Neural-network predictions for possibly hypothetical materials (not first-principles results)

- BL ZnSeO3(H2O): ML-r2SCAN+rVV10 (remark: this method failed a lab check) separation work 0.267 J/m^2
- BL LuBiTe3: ML-r2SCAN+rVV10 (remark: this method failed a lab check) separation work 0.283 J/m^2
- BL NiC4P2H8Te4: ML-r2SCAN+rVV10 (remark: this method failed a lab check) separation work 0.270 J/m^2
- BL ScBr3: ML-r2SCAN+rVV10 (remark: this method failed a lab check) separation work 0.179 J/m^2
- BL VMnSe3: ML-r2SCAN+rVV10 (remark: this method failed a lab check) separation work 0.385 J/m^2
- BL NbCoTe2: ML-r2SCAN+rVV10 (remark: this method failed a lab check) separation work 0.372 J/m^2
- bilayer NbRuTe4: ML-r2SCAN+rVV10 (remark: this method failed a lab check) separation work 0.372 J/m^2
- bilayer NaSnPO3Br(OH): ML-r2SCAN+rVV10 (remark: this method failed a lab check) separation work 0.470 J/m^2
- BL VO4: ML-r2SCAN+rVV10 (remark: this method failed a lab check) separation work 0.335 J/m^2
- BL Bi3Te4: ML-r2SCAN+rVV10 (remark: this method failed a lab check) separation work 0.332 J/m^2
- BL CrOCl: ML-r2SCAN+rVV10 (remark: this method failed a lab check) separation work 0.238 J/m^2
- BL CoBr3: ML-r2SCAN+rVV10 (remark: this method failed a lab check) separation work 0.224 J/m^2
- BL HfTe3: ML-r2SCAN+rVV10 (remark: this method failed a lab check) separation work 0.381 J/m^2
- BL NbSe4Cl: ML-r2SCAN+rVV10 (remark: this method failed a lab check) separation work 0.279 J/m^2
- BL ThTe2: ML-r2SCAN+rVV10 (remark: this method failed a lab check) separation work 0.255 J/m^2
- BL InI3: ML-r2SCAN+rVV10 (remark: this method failed a lab check) separation work 0.185 J/m^2
- BL CdAsS3: ML-r2SCAN+rVV10 (remark: this method failed a lab check) separation work 0.254 J/m^2
- BL CrCuP2Se6: ML-r2SCAN+rVV10 (remark: this method failed a lab check) separation work 0.274 J/m^2
- BL CoTe: ML-r2SCAN+rVV10 (remark: this method failed a lab check) separation work 0.368 J/m^2
- BL RhSe: ML-r2SCAN+rVV10 (remark: this method failed a lab check) separation work 0.541 J/m^2
- bilayer ThZrS6: ML-r2SCAN+rVV10 (remark: this method failed a lab check) separation work 0.303 J/m^2
- BL CdCl2 (SG #164): ML-r2SCAN+rVV10 (remark: this method failed a lab check) separation work 0.181 J/m^2
- BL NbTcS4: ML-r2SCAN+rVV10 (remark: this method failed a lab check) separation work 0.357 J/m^2
- bilayer CrTe2S7: ML-r2SCAN+rVV10 (remark: this method failed a lab check) separation work 0.290 J/m^2
- bilayer LuI(OH)2 (group 62): ML-r2SCAN+rVV10 (remark: this method failed a lab check) separation work 0.650 J/m^2
- BL ThTe2I2: ML-r2SCAN+rVV10 (remark: this method failed a lab check) separation work 0.214 J/m^2
- BL Ca3Co2O5Br2: ML-r2SCAN+rVV10 (remark: this method failed a lab check) separation work 0.302 J/m^2
- BL VCl2: ML-r2SCAN+rVV10 (remark: this method failed a lab check) separation work 0.203 J/m^2
- BL Hg(OH)2: ML-r2SCAN+rVV10 (remark: this method failed a lab check) separation work 0.545 J/m^2
- BL ZrTiTe4: ML-r2SCAN+rVV10 (remark: this method failed a lab check) separation work 0.343 J/m^2
- BL TiBr2: ML-r2SCAN+rVV10 (remark: this method failed a lab check) separation work 0.201 J/m^2
- BL NbSeS: ML-r2SCAN+rVV10 (remark: this method failed a lab check) separation work 0.370 J/m^2